Estimates for ideal, clean interfaces

| crystal | method | remark | result |
|---|---|---|---|
| Sr3SiO(010) on top of hexagonal CdS(11-20) | ML-estimated r2SCAN+rVV10 | - | work of separation per unit area 1.24 J/m^2 |
| TaSi2(0001) on top of Cs2O(0001) | ML-estimated r2SCAN+rVV10 | this method failed a lab check: work of separation | work of separation per unit area 0.51 J/m^2 |
| NbSb2(20-1) on top of NbPd3(112) | ML-estimated r2SCAN+rVV10 | - | work of separation per unit area 2.64 J/m^2 |
| Sb2Te(0001) on top of hexagonal Si3N4(0001) | ML-estimated r2SCAN+rVV10 | this method failed a lab check: work of separation | work of separation per unit area 1.28 J/m^2 |
| P63/mmc V2AlC(0001) on Pnma AlO2H(100) | ML-estimated r2SCAN+rVV10 | this method failed a lab check: work of separation | work of separation per unit area 0.94 J/m^2 |
| rock salt-type NbC(110) with a Bi(0001) overlayer | ML-estimated r2SCAN+rVV10 | this method has passed no lab check, and failed one on pairs that react | interface separation energy 1.24 J/m^2 |
| Bi2Te3(0001) on top of Ba2Bi2O5(10-1) | ML-estimated r2SCAN+rVV10 | - | work of separation per unit area 0.28 J/m^2 |
| Fm-3m Co2MnGa(111) on Fm-3m Au(100) | ML-estimated r2SCAN+rVV10 | - | work of separation per unit area 3.3 J/m^2 |
| CdCN2(01-12) on top of ThOS(001) | ML-estimated r2SCAN+rVV10 | - | work of separation per unit area 0.47 J/m^2 |
| Ta2N(10-10) on top of NbRh3(111) | ML-estimated r2SCAN+rVV10 | - | work of separation per unit area 4.69 J/m^2 |
| MnAs(10-11) on top of MgO(100) | ML-estimated r2SCAN+rVV10 | this method failed a lab check: work of separation | work of separation per unit area 0.64 J/m^2 |
| Cmcm YGe(001) on Fm-3m Au(110) | ML-estimated r2SCAN+rVV10 | - | work of separation per unit area 2.83 J/m^2 |